{"formula": "tetragonal As5Te3", "sg": "I4/mcm", "xc": "ML-r2SCAN+rVV10", "remark": "without LO-TO splitting", "highest zone-center phonon [cm-1]": 230}
{"formula": "orthorhombic Zr2AuB2", "sg": "Cmmm", "xc": "ML-DFT-r2SCAN", "remark": "without LO-TO splitting", "highest zone-center phonon [cm-1]": 712}
{"formula": "cubic Nb4Co2N", "sg": "Fd-3m", "xc": "ML-DFT-r2SCAN", "remark": "without LO-TO splitting", "highest zone-center phonon [cm-1]": 581}
{"formula": "monoclinic Ti(NO3)4", "sg": "P2_1/c", "xc": "ML-r2SCANh", "remark": "without LO-TO splitting", "highest zone-center phonon [cm-1]": 1757}
{"formula": "monoclinic LiPr2(CN2)2F3", "sg": "C2/c", "xc": "ML-DFT-r2SCAN", "remark": "without LO-TO splitting", "highest zone-center phonon [cm-1]": 2119}
{"formula": "monoclinic Sn(VO)2(PO4)2", "sg": "P2_1/c", "xc": "ML-r2SCAN+U", "remark": "without LO-TO splitting", "highest zone-center phonon [cm-1]": 1180}
{"formula": "monoclinic Hf7TeO16", "sg": "P2_1", "xc": "ML-DFT-r2SCAN", "remark": "without LO-TO splitting", "highest zone-center phonon [cm-1]": 796}
{"formula": "rhombohedral La3BiS6", "sg": "R-3", "xc": "ML-r2SCAN+rVV10", "remark": "without LO-TO splitting", "highest zone-center phonon [cm-1]": 310}
{"formula": "tetragonal GaBa4CuO4(CO3)2", "sg": "I-42m", "xc": "ML-DFT-r2SCAN", "remark": "without LO-TO splitting", "highest zone-center phonon [cm-1]": 1427}
{"formula": "trigonal IrTiTeO6", "sg": "P-31c", "xc": "ML-r2SCAN+U", "remark": "without LO-TO splitting", "highest zone-center phonon [cm-1]": 670}
{"formula": "Nb7B4C4", "sg": "P6/mmm", "xc": "ML-DFT-r2SCAN", "remark": "without LO-TO splitting", "highest zone-center phonon [cm-1]": 765}
{"formula": "ZnInAsSe", "sg": "P42nm", "xc": "ML-DFT-r2SCAN", "remark": "without LO-TO splitting", "highest zone-center phonon [cm-1]": 232}
{"formula": "cubic Ta4Co2N", "sg": "Fd-3m", "xc": "ML-DFT-r2SCAN", "remark": "without LO-TO splitting", "highest zone-center phonon [cm-1]": 594}
{"formula": "tetragonal Tl2PdSnSe4", "sg": "I4/mcm", "xc": "ML-r2SCAN+rVV10", "remark": "without LO-TO splitting", "highest zone-center phonon [cm-1]": 256}
{"formula": "Ge3Te6Pt2Au6S7", "sg": "P21", "xc": "ML-HSEsol", "remark": "without LO-TO splitting", "highest zone-center phonon [cm-1]": 391}
{"formula": "monoclinic FeLuO3", "sg": "C2/m", "xc": "ML-r2SCANh", "remark": "without LO-TO splitting", "highest zone-center phonon [cm-1]": 709}
{"formula": "rhombohedral Al8C3P4", "sg": "R-3m", "xc": "ML-DFT-r2SCAN", "remark": "without LO-TO splitting", "highest zone-center phonon [cm-1]": 704}
{"formula": "monoclinic Rb8Zn11GeS16", "sg": "C2", "xc": "ML-DFT-r2SCAN", "remark": "without LO-TO splitting", "highest zone-center phonon [cm-1]": 377}
{"formula": "Cu2P2F", "sg": "C2/c", "xc": "ML-DFT-r2SCAN", "remark": "without LO-TO splitting", "highest zone-center phonon [cm-1]": 529}
{"formula": "monoclinic Cr2NiIr2", "sg": "C2/m", "xc": "ML-DFT-r2SCAN", "remark": "without LO-TO splitting", "highest zone-center phonon [cm-1]": 273}
{"formula": "BaWF7", "sg": "P21/m", "xc": "ML-r2SCAN+U", "remark": "without LO-TO splitting", "highest zone-center phonon [cm-1]": 656}
{"formula": "monoclinic CrNi3Mo2O12", "sg": "P2_1/c", "xc": "ML-r2SCAN+U", "remark": "without LO-TO splitting", "highest zone-center phonon [cm-1]": 1009}
{"formula": "monoclinic Sr2ZnTeO6", "sg": "C2/m", "xc": "ML-DFT-r2SCAN", "remark": "without LO-TO splitting", "highest zone-center phonon [cm-1]": 748}
{"formula": "orthorhombic NaAtI2", "sg": "Ibam", "xc": "ML-HSEsol", "remark": "without LO-TO splitting", "highest zone-center phonon [cm-1]": 172}
{"formula": "trigonal ScSe", "sg": "P-3m1", "xc": "ML-r2SCAN+rVV10", "remark": "without LO-TO splitting", "highest zone-center phonon [cm-1]": 268}
{"formula": "Ba2InGa2Te3Au", "sg": "Fmmm", "xc": "ML-r2SCAN+rVV10", "remark": "without LO-TO splitting", "highest zone-center phonon [cm-1]": 210}
{"formula": "orthorhombic Ca3CoRu2O9", "sg": "Cmcm", "xc": "ML-r2SCAN+U", "remark": "without LO-TO splitting", "highest zone-center phonon [cm-1]": 761}
{"formula": "tetragonal LaYMn2Si2B6", "sg": "I4/mmm", "xc": "ML-DFT-r2SCAN", "remark": "without LO-TO splitting", "highest zone-center phonon [cm-1]": 931}
{"formula": "monoclinic BaCa7Au2N3", "sg": "C2/m", "xc": "ML-DFT-r2SCAN", "remark": "without LO-TO splitting", "highest zone-center phonon [cm-1]": 435}
{"formula": "Y3Mo2N6", "sg": "I4/mmm", "xc": "ML-DFT-r2SCAN", "remark": "without LO-TO splitting", "highest zone-center phonon [cm-1]": 744}
{"formula": "tetragonal Rh5ZnB", "sg": "P4/mmm", "xc": "ML-DFT-r2SCAN", "remark": "without LO-TO splitting", "highest zone-center phonon [cm-1]": 491}
{"formula": "Rb2Co2PtTe6", "sg": "P-31m", "xc": "ML-DFT-r2SCAN", "remark": "without LO-TO splitting", "highest zone-center phonon [cm-1]": 219}